Cl_Se in YAgSe2 (space group P212121, orthorhombic) was studied in ML-HSE06 (remark: further charges may be stable), where its transition level above valence band (0/-1) equals 2.11 eV.
Within ML-DD-RSH-CAM, Co_Zn in Zn2SnO4 (space group Cmmm, orthorhombic) (remark: further charges may be stable) is found to have a transition level above valence band (0/-1) of 4.34 eV.
Within ML-r2SCAN+rVV10 with HSE06 band edges, Al on Ga's site in GaAlTe3 (space group Cmc21) (remark: further charges may be stable) is found to have a transition level above valence band (0/-1) of 1.46 eV.
Ni_Al in grossular (Ca3Al2Si3O12) was studied in ML-HSE06 (remark: further charges may be stable), where its transition level above valence band (0/-1) equals 1.80 eV.
N_As in Be2Si2AsP3 (space group C2, monoclinic) was studied in ML-HSE06 (remark: further charges may be stable), where its transition level above valence band (0/-1) equals 1.85 eV.
K on Ba's site in BaLa2Lu2O7 (space group P42/mnm) was studied in ML-HSE06 (remark: further charges may be stable), where its transition level above valence band (0/-1) equals 0.43 eV.
Nb_Hf in Hf3GeO8 (space group I-42m, tetragonal) was studied in ML-r2SCAN with HSE06 band edges (remark: further charges may be stable), where its transition level above valence band (0/-1) equals 4.55 eV.
A Cu-on-B antisite defect in hexagonal CuBO2 (space group P63/mmc, #194) was studied in ML-DD-RSH-CAM (remark: further charges may be stable), where its transition level above valence band (0/-1) equals 1.29 eV.
Within ML-DD-RSH-CAM, K_Ba in BaZn7O8 (space group Cm, monoclinic) (remark: further charges may be stable) is found to have a transition level above valence band (0/-1) of 1.38 eV.
Within ML-HSE06, N_Se in In2Se2S (space group I41md, tetragonal) (remark: further charges may be stable) is found to have a transition level above valence band (0/-1) of 1.13 eV.
Li_Mg in MgBeSn2P4 (space group I-4, tetragonal) was studied in ML-r2SCAN with HSE06 band edges (remark: further charges may be stable), where its transition level above valence band (0/-1) equals 0.06 eV.
Fe on Si's site in Ge2SiO6 (space group C2/c) was studied in ML-r2SCAN with HSE06 band edges (remark: further charges may be stable), where its transition level above valence band (0/-1) equals 2.94 eV.
Within ML-r2SCAN+rVV10 with HSE06 band edges, N on Te's site in CsNaTe (space group P4/nmm) (remark: further charges may be stable) is found to have a transition level above valence band (0/-1) of 2.48 eV.
Within ML-HSE06, C_As in Zn2SnSiAs4 (space group I-4, tetragonal) (remark: further charges may be stable) is found to have a transition level above valence band (0/-1) of 0.02 eV.
Within ML-r2SCAN with HSE06 band edges, Al on Ti's site in MgZnTi2O6 (space group R3) (remark: further charges may be stable) is found to have a transition level above valence band (0/-1) of 1.01 eV.
Within ML-HSE06, V_Zn in Zn7Ge12As6O46 (space group Pbca, orthorhombic) (remark: further charges may be stable) is found to have a transition level above valence band (0/-1) of 1.07 eV.
Se_Hg in ordered Mg0.75Hg0.25Se (space group Pmn21, orthorhombic) was studied in ML-r2SCAN with HSE06 band edges (remark: further charges may be stable), where its transition level above valence band (0/-1) equals 1.99 eV.
Sn_As in CdSb-type ZnAs was studied in ML-r2SCAN with HSE06 band edges (remark: further charges may be stable), where its transition level above valence band (0/-1) equals 0.03 eV.
Within ML-HSE06, V_F in Li3Y2InF12 (space group P2/c, monoclinic) (remark: further charges may be stable) is found to have a transition level above valence band (0/-1) of 6.62 eV.
Within ML-r2SCAN with HSE06 band edges, Li_Sr in Sr7CaTa4O18 (space group P21/c, monoclinic) (remark: further charges may be stable) is found to have a transition level above valence band (0/-1) of 1.17 eV.
Within ML-r2SCAN with HSE06 band edges, Na on Ba's site in BaSi4O9 (space group P321) (remark: further charges may be stable) is found to have a transition level above valence band (0/-1) of 1.51 eV.
Within ML-HSE06, N on O's site in Lu2Sn2O7 (space group Fd-3m) (remark: further charges may be stable) is found to have a transition level above valence band (0/-1) of 1.90 eV.
F_Se in Na2PtSe2 (space group Cmc21, orthorhombic) was studied in ML-HSE06 (remark: further charges may be stable), where its transition level above valence band (0/-1) equals 1.04 eV.
Within ML-HSE06, B_Si in Cu2SiTe3 (space group Cc, monoclinic) (remark: further charges may be stable) is found to have a transition level above valence band (0/-1) of 0.01 eV.
Within ML-r2SCAN with HSE06 band edges, P_S in AgAlS2 (space group I-42d, tetragonal) (remark: further charges may be stable) is found to have a transition level above valence band (0/-1) of 1.56 eV.
V on Sn's site in Mg2SnSiNa4 (space group I-4) was studied in ML-HSE06 (remark: further charges may be stable), where its transition level above valence band (0/-1) equals 0.40 eV.
C_P in MgP2 (space group P43212, tetragonal) was studied in ML-r2SCAN with HSE06 band edges (remark: further charges may be stable), where its transition level above valence band (0/-1) equals 1.02 eV.
Sn on Sb's site in Ba5Sb4 (space group Cmce) was studied in ML-r2SCAN+rVV10 with HSE06 band edges (remark: further charges may be stable), where its transition level above valence band (0/-1) equals 0.12 eV.
Y_La in double perovskite La2ZnPtO6 was studied in ML-r2SCAN with HSE06 band edges (remark: further charges may be stable), where its transition level above valence band (0/-1) equals 3.11 eV.
Nb_Ti in Cu2TiSe3 (space group C2/m, monoclinic) was studied in ML-r2SCAN with HSE06 band edges (remark: further charges may be stable), where its transition level above valence band (0/-1) equals 0.90 eV.
Within ML-HSE06, V_H in Ca2(HIO3)3·H2O (space group P21/c, monoclinic) (remark: further charges may be stable) is found to have a transition level above valence band (0/-1) of 1.65 eV.
Be_Se in MgBeSe2 (space group Pna21, orthorhombic) was studied in ML-DD-RSH-CAM (remark: further charges may be stable), where its transition level above valence band (0/-1) equals 3.42 eV.